Estimates, from a fitted model

# ML-estimated band gap [eV]; ML-estimated high-frequency dielectric constant; ML-estimated point of fusion [K]; ML-estimated average volume per atom [Å³]
YHS2 is 3.25, 4.79, 1104, 20.9
ZnCu<sub>2</sub>Sn<sub>0.79</sub>Ge<sub>0.21</sub>S<sub>4</sub> is 1.58, 7.3, 1274, 19.74
Cu2.06Zn1.02Ge0.57Si0.41Te0.2Se3.8 is 1.52, 8.3, 1158, 21.8
Cs₂NaBiBr₁.₅I₄.₅ is 1.99, 4.38, 812, 43.3
La2ZrO5 is 4.97, 4.22, 2595, 15.59
O<sub>2</sub>RuSSr is 0.47, 8.7, 1490, 15.06
LiSc0.05Y0.95SiS4 is 3.43, 5.1, 1340, 20.9
La<sub>1.4</sub>Nd<sub>0.6</sub>O<sub>3</sub> (P-3m1) is 4.97, 4.33, 2436, 16.37